A fitted model's guesses:

[ML-r²SCAN with HSE06's shift] amorphous SiO₂–Na₂O (88.9 mol% SiO₂, 11.1 mol% Na₂O) (remark: a learned potential made the glass; this method failed a lab check): predicted Tauc gap = 6.63 eV
[ML-r²SCAN] W₅Mo (#164): ωp = 7.10 eV
[ML-r²SCAN+rVV10 with HSE06 band edges] single-layer Sb₂Te₃/Td-WTe₂ interface (remark: this method failed a lab check): n-type barrier height = 0.29 eV
[ML-r²SCAN with HSE06's shift] amorphous Ge₂₈As₃₈Se₃₄ (at.%) (remark: a learned potential made the glass; this method failed a lab check): predicted Tauc gap = 0.99 eV
[ML-r²SCAN] Pd₂Se₃ (#166), (0001) face: WF = 5.36 eV
[ML-r²SCAN, from the Fermi surface] CaAu₁₁Si (#12): directionally averaged Drude plasma energy = 4.89 eV
[ML-r²SCAN+rVV10] C₁₀H₆N₄O₄Te₂ (#14): predicted band gap Eg = 1.40 eV
[ML-r²SCAN+rVV10 with HSE06 band edges] ZnSiN₂(010) [Pna2₁]/TiO₂(101) [I4₁/amd] heterostructure: valence band offset (film relative to the substrate) = 1.52 eV